## BaCo2BiP [I4mm]
ML-r²SCAN results
real part of the dielectric function at 633 nm: 1

## orthorhombic CrNO5Ta2 [Cmmm]
ML-r2SCAN+U results
formation enthalpy with spin-orbit coupling: -2.6 eV per atom

## triclinic Ge2I2ORb4S7Sb2 [P1]
ML-r2SCAN+rVV10 shifted to the HSE06 gap results
Abbe coefficient: 11

## CuPd(110)/ThO2(111) interface
ML-r2SCAN+rVV10 results
remark: this method failed a lab check
work of adhesion (capped at twice the metal surface energy): 1.2 J/m^2